Neural-network predictions (not simulated directly):

ML-r2SCAN meta-GGA run on RbFr₃Te₂ (C2/m), V_Te⁰ defect, Te-rich finished: defect formation energy = 3.69 eV
ML-r2SCAN meta-GGA run on Mg₂Ir₅AlB₂ (P4/mbm), V_Al⁰ defect, Al-rich finished: defect formation energy = 3.89 eV
ML-r2SCAN meta-GGA run on SrErAgS₃ (C2/m), V_Sr⁰ defect, Sr-rich finished: defect formation energy = 5.96 eV
ML-r2SCAN+rVV10 run on Ta₇Pd₇S₁₆ (P4̄), V_S⁰ defect, S-rich finished: defect formation energy = 2.94 eV
ML-r2SCAN meta-GGA run on Rb2FeGeSe4 (I-42m), neutral Ge vacancy, Ge-rich finished: defect formation energy = 2.52 eV
ML-r2SCAN meta-GGA run on TiCoSi (I4/m), V_Ti⁰ defect, Ti-rich finished: defect formation energy = 3.84 eV
ML-r2SCAN meta-GGA run on PrCoGe2 (Cmcm), neutral Ge vacancy, Ge-rich finished: defect formation energy = 1.82 eV
ML-r2SCAN meta-GGA run on ThTaN₃ (R3̄c), V_N⁰ defect, N-rich finished: defect formation energy = 2.73 eV